README: all listed values are machine-learned estimates of what the stated method would give and should not be cited as calculations or measurements. Some random noise has been added.

Our estimated HSE06 hybrid DFT estimate of the capture energy (drop in energy on adding one neutral interstitial to the neutral cluster) for diamond-cubic Ge (Fd-3m) containing an extra Ni atom between lattice sites attached to a cluster of two Bi substituted next to a vacancy is 2.18 eV.
For a system consisting of a single W interstitial attached to a vacancy decorated with one Ga on adjacent substitutional sites in diamond-cubic Ge (#227) (remark: all defects neutral), the estimated HSE06 hybrid DFT interstitial trapping energy is about 2.7 eV.
For the (Cl$_\text{Si}$ + Zr$_\text{Si}$) complex in Si-I, the binding energy E$_b$ for neutral pair from neutral constituents (isolated defects minus complex) at the estimated HSE06 hybrid DFT level of theory is 2.5 eV.
Question: For the niobium-tin pair (Nb_{Si}–Sn_{Si}) in zinc-blende Si₀.₅Ge₀.₅ (F-43m, compositionally ordered alloy), what is the binding energy (positive if they attract) (between neutral defects) in estimated HSE06 hybrid DFT? Answer: about 0.52 eV.
For the Ag_i defect added to the Al3V cluster in silicon (Si), the estimated HSE06 hybrid DFT incremental binding energy (separate cluster and interstitial minus the combined complex, all neutral) is 3.3 eV.
Estimated HSE06 hybrid DFT | a complex of one vacancy and one In and two Te on adjoining lattice sites in diamond-cubic Ge (Fd-3m) | total binding energy (energy released on assembling the neutral cluster from isolated neutral defects) | about 5.5 eV
For the binding energy of the complex (neutral defects, energy cost of separating the pair) for the As_{Ge}–Hf_{i} pair in zinc blende SiGe (#216, ordered alloy), the estimated HSE06 hybrid DFT value is 0.6 eV.
For the attachment energy (one extra neutral interstitial joining a neutral cluster, positive if bound) of a complex of one vacancy and three Be on adjoining lattice sites in diamond-cubic Ge (#227) after capturing the Fe interstitial, estimated HSE06 hybrid DFT yields 1.9 eV.
Property: binding energy (positive if they attract) (between neutral defects); system: the gallium–aluminum complex (Ga_Si–Al_i) in zinc-blende Si0.5Ge0.5 (F-43m, ordered alloy); estimated HSE06 hybrid DFT value: about 1.74 eV.
With estimated HSE06 hybrid DFT, the binding energy (energy cost of separating the pair) for neutral pair from neutral constituents for the C_Si–B_Si center in zinc-blende SiGe (F-43m, no. 216, an ordered alloy) is -0.5 eV.
In estimated HSE06 hybrid DFT, the trapping energy (energy released when the neutral cluster binds one more neutral interstitial) associated with an interstitial Cu atom added to the dopant-decorated vacancy Mg4V in diamond cubic Si is 2.3 eV.
Here the E_bind for neutral pair from neutral constituents (positive means attraction) for Br on Ge's site next to interstitial Cl in diamond-cubic Ge (Fd-3m) is given by estimated HSE06 hybrid DFT as 2.37 eV.
Applied to an interstitial Li atom trapped by the dopant-decorated vacancy Ga4V in α-Ge, estimated HSE06 hybrid DFT gives the incremental binding energy (separate cluster and interstitial minus the combined complex, all neutral) as 1.0 eV.
For As on Si's site next to interstitial Ru in diamond cubic Si (Fd-3m), the binding energy (positive if they attract) (between neutral defects) at the estimated HSE06 hybrid DFT level of theory is 0.18 eV.
